{"formula": "Rb₂NaNbS₄ (rubidium sodium niobium sulfide)", "sg": "No. 70", "xc": "ML-GW (G0W0 from HSE06)", "estimated energy gap [eV]": 4.53}
{"formula": "Y8Pd21Pt3", "sg": "I-4m2", "case": "neutral Pd vacancy, Pd-rich", "xc": "ML-r2SCAN", "energy of formation [eV]": 0.52}
{"formula": "Cd (0001) on top of Y₂O₃ (110) (bixbyite type)", "xc": "ML-r²SCAN+rVV10", "remark": "this method failed a lab check", "interfacial work of separation [J/m²]": 0.81}
{"formula": "amorphous Ta69Si20Ti11 oxide", "xc": "ML-r²SCAN+rVV10", "remark": "a learned potential made the glass", "density (d) [g/cm^3]": 6.14}